Estimates from a network trained on simulations for known or invented materials (not first-principles results):

Crystal, Method, Remark, Unrelaxed interfacial separation energy per unit area [J m⁻²]
"crystalline TaTiN2/HfO2, interfacial oxygen 2 nm⁻²", ML-DFT-r2SCAN, a learned potential made the glass, 3.5
Re3Pb on amorphous SiO2, ML-DFT-r2SCAN, a learned potential made the glass, 0.1